formula  symmetry  case  method  remark  result
SrCaCrFeF$_{12}$(1$\bar{1}$1) slab  #1  from the bulk band edges  ML-r2SCAN+U  -  ionization potential (IP) 8.61 eV
Au(001) coating on Al-terminated Ti$_2$AlN(0001)  -  -  ML-r2SCAN+rVV10  this method failed a lab check  work of interfacial separation per unit area 3.33 J/m2
ordered Ta$_{3.5}$Nb$_{0.5}$AlB$_4$Pt$_7$  #6  -  ML-r²SCAN  -  formation energy from the elements -0.67 eV/atom
amorphous Y61K22B9Na8 oxide  -  -  ML-r2SCAN+rVV10  a learned potential made the glass  formation energy E$_f$ -3.29 eV/atom
Nb$_{11}$TcGe$_{24}$  #47  -  ML-r²SCAN  -  bulk elastic modulus 156 GPa
single-layer GaSe/NiAl(110)  -  -  ML-r2SCAN+rVV10  -  ideal work of separation (unrelaxed) 0.32 J/m2
amorphous PScZrO$_x$ (P:Sc:Zr = 86:11:3)  -  -  ML-r2SCAN+rVV10  a learned potential made the glass  Young's modulus 57 GPa
LiSiS(11$\bar{2}$0) slab  #166  -  ML-r²SCAN  -  surface energy 0.61 J/m2